Compound	Symmetry	System	Method	Migration energy ΔEm [eV]
Sc3FeO6	Ia-3	vacancy-mediated oxygen self-diffusion, ion charge: -2, path: the easiest	ML-HSE06 on a learned potential's paths	0.9
Mo3Pd2	R-3m	vacancy-mediated palladium self-diffusion, path: the easiest	ML-r2SCAN on a learned potential's paths	1.1
cadmium sulfide	F-43m	vacancy-mediated sulfur self-diffusion, ion charge: -2, path: the easiest	ML-r2SCAN on a learned potential's paths	1.2
Ti3B2	P4/mbm	vacancy-mediated titanium self-diffusion, path: the easiest	ML-r2SCAN on a learned potential's paths	1.6
BaLu2S4	Cmcm	vacancy-mediated barium self-diffusion, ion charge: 2, path: the easiest	ML-r2SCAN+rVV10 on a learned potential's paths	1.3
CsLiMnS2	I-4m2	vacancy-mediated cesium self-diffusion, ion charge: 2, path: the easiest	ML-r2SCAN on a learned potential's paths	0.7
ZnTa2O6	C2221	Zn migration by the vacancy mechanism, charge: 2, path: the easiest	ML-r2SCAN on a learned potential's paths	1.5
Ti2B	I4/mcm	vacancy-mediated boron self-diffusion, path: the easiest	ML-r2SCAN on a learned potential's paths	2.2
Ag2TiS3	P2_1/c	vacancy-mediated silver self-diffusion, ion charge: 1, path: the easiest	ML-r2SCAN on a learned potential's paths	0.2
CaAl2Ge2	P-3m1	interstitial aluminum diffusion, path: the easiest	ML-r2SCAN on a learned potential's paths	0.8
VAu2	P6222	Au migration by the vacancy mechanism, path: the easiest	ML-r2SCAN on a learned potential's paths	0.6
mercury(II) arsenate	P2_1/c	interstitial mercury diffusion, ion charge: 1, path: the easiest	ML-r2SCAN on a learned potential's paths	0.5